Surrogate-model predictions

The (Sr_In + V_In) complex in zinc-blende indium(III) phosphide was studied in ML-HSE06 hybrid DFT (remark: shallow levels aren't counted), where its transition level below conduction band (+1/0) equals 1.04 eV. The (Li_Be + Ni_Be) complex in wurtzite beryllia (P6_3mc) was studied in ML-estimated HSE06 hybrid DFT, where its binding energy (positive if they attract) (Fermi level at mid-gap) equals 0.11 eV. The (Br_O + Re_Mg) complex in B1 magnesia was studied in ML-estimated HSE06 hybrid DFT (remark: shallow levels aren't counted), where its transition level below conduction band (+3/+2) equals 3.63 eV. The (Si_Al + W_Al) complex in α-aluminum oxide was studied in ML-predicted HSE06 hybrid DFT (remark: shallow levels aren't counted), where its transition level above valence band (0/-1) equals 6.55 eV. The (As_Zn + Cl_O) complex in zincite (zinc(II) oxide) was studied in ML-predicted HSE06 hybrid DFT, where its binding energy (positive if they attract) (As_Zn(+3) + Cl_O(+1) → As_Zn–Cl_O(+4)) equals -1.78 eV. The (Al_Si + Ca_Si) complex in α-quartz silicon dioxide (P3_221) was studied in ML-estimated HSE06 hybrid DFT, where its binding energy (positive if they attract) (Al_Si(-1) + Ca_Si(0) → Al_Si–Ca_Si(-1)) equals 0.98 eV. Within ML-HSE06 hybrid DFT, interstitial H next to interstitial K in β-Ga2O3 (C2/m) (remark: shallow levels aren't counted) is found to have a transition level above valence band (+2/0) of 4.11 eV. The (Ge_In + La_In) complex in InGaZnO4 (IGZO) (P2/m) (ordered mixed crystal) was studied in ML-predicted HSE06 hybrid DFT (remark: shallow levels aren't counted), where its transition level above valence band (+2/+1) equals 0.01 eV. Within surrogate HSE06 hybrid DFT, the (Br_N + Si_Al) complex in wurtzite aluminum nitride (P6_3mc) (remark: shallow levels aren't counted) is found to have a transition level above valence band (0/-1) of 5.19 eV. Within ML-estimated HSE06 hybrid DFT, As on O's site next to N on O's site in Si2N2O (Cmc21) is found to have a binding energy (positive if they attract) (As_O(+1) + N_O(0) → As_O–N_O(+1)) of 1.4 eV. The (La_i + Mn_i) complex in hexagonal lanthana was studied in ML-HSE06 hybrid DFT, where its binding energy (positive if they attract) (La_i(+3) + Mn_i(0) → La_i–Mn_i(+3)) equals 0.45 eV. The (Ga_Si + N_i) complex in diamond cubic silicon was studied in estimated HSE06 hybrid DFT, where its binding energy (positive if they attract) (Fermi level at the conduction band's bottom) equals 0 eV.